# ML estimates for known or invented materials (not first-principles results)

ML-r2SCAN with HSE06 band edges run on ZnO (000-1)–Mo2C interface (remark: this method failed a lab check) finished: electron Schottky barrier = 0.2 eV
ML-r2SCAN with HSE06 band edges run on GaAs (001)–ZrCo2 interface (remark: this method failed a lab check) finished: electron Schottky barrier = 0.5 eV
ML-r2SCAN with HSE06 band edges run on ScNi2Ga on AlP(001) (remark: this method failed a lab check) finished: electron Schottky barrier = 0.4 eV
ML-r2SCAN with HSE06 band edges run on α-Ga2O3 (0001)–TiB interface (remark: this method failed a lab check) finished: electron Schottky barrier = -0.1 eV
ML-r2SCAN with HSE06 band edges run on MoN on InAlAs2(110) (remark: this method failed a lab check) finished: electron Schottky barrier = 0.5 eV
ML-r2SCAN with HSE06 band edges run on GaSb (001)–ZrRu2 interface (remark: this method failed a lab check) finished: electron Schottky barrier = 0.4 eV
ML-r2SCAN with HSE06 band edges run on Si (001)–RhO2 interface (remark: this method failed a lab check) finished: electron Schottky barrier = 0.6 eV
ML-r2SCAN with HSE06 band edges run on GaN (000-1)–YGa interface (remark: this method failed a lab check) finished: electron Schottky barrier = 0.7 eV